Estimates, from a fitted model

Columns: ML-estimated Debye temperature [K]; ML-estimated volume per atom [Å³]; ML-estimated melting temperature T_m [K]; ML-estimated Young's modulus E [GPa]
intermetallic Ti3In0.3Ga0.7 | 400 17.05 1670 144
rhombohedral CuTiO3 (copper titanium oxide) (R-3) | 490 10.61 1700 160
ZrP1.93S0.07 | 510 16.78 1805 197
Ni3P5 (nickel phosphide) | 490 13.62 1169 197
tetragonal YInAsO (P4/nmm) | 270 20.0 1643 91
MoPdSi | 410 14.12 1805 253
tetragonal SiAg6SeO8 (I41/amd) | 260 13.99 1009 60
ErV6Ge6 | 500 15.17 1795 246
Cu3SnN | 260 13.42 989 107
CoP1.2As1.8 | 480 16.02 1350 242
intermetallic Ba0.94Na2Sr0.06 | 130 47.1 540 9.0
TiB1.8518P0.1182 | 1100 8.88 3105 524
Cs4GeCl6 | 140 35.9 766 16.3
Fe2NbGe (iron niobium germanide) | 430 12.98 1815 245
orthorhombic Cl3N (Pnma) | 160 25.2 189 11.0
SrB2Rh2C | 380 12.90 1772 173
SrIn2Si (strontium indium silicide) | 230 26.8 1054 64
SrRh2.96Ru0.04Sb2 (strontium rhodium ruthenium antimonide) | 260 19.83 1570 128
intermetallic SrBi | 160 37.5 1368 45.7
EuRb2SnSe4 (europium rubidium tin selenide) | 150 32.9 1160 27.6
Ir0.93STe | 270 20.1 1518 135
Ge3Os | 350 16.40 1423 205
Ba3HfZnO6 (barium hafnium zinc oxide) | 320 15.94 1970 135
LaAg0.28Cu0.12Te2 | 200 30.8 1494 64
Mn4Tb2O (manganese terbium oxide) | 300 16.63 1535 131
intermetallic La3Rh4Pb13 | 160 25.4 1062 69
tetragonal intermetallic Ta5In (P4/mmm) | 250 18.43 2271 194
TaCuPIr4 | 280 14.07 1844 288
Ta2Ni0.48Co0.52 | 300 15.52 1984 246
TiMnS (titanium manganese sulfide) | 450 14.12 1780 190
Li4SN2O2 | 490 11.21 886 64
ScCuSb (scandium copper antimonide) | 330 19.20 1572 126